Predictions of a model fitted to DFT for known or invented materials (not calculations).

compound; theory; remark; result
BaZrO3/Ba0.5Pb0.5TiO3 on LSAT(001); an ML model of a dielectric-dependent hybrid + spin-orbit coupling; this method failed a lab check; valence band offset E_v(BaZrO3) − E_v(Ba0.5Pb0.5TiO3) -1.32 eV
PbHf0.25Ge0.75O3/CaHf0.5Sn0.5O3 on KTa0.75Nb0.25O3(001); an ML model of a dielectric-dependent hybrid + spin-orbit coupling; this method failed a lab check; valence band offset E_v(PbHf0.25Ge0.75O3) − E_v(CaHf0.5Sn0.5O3) 1.36 eV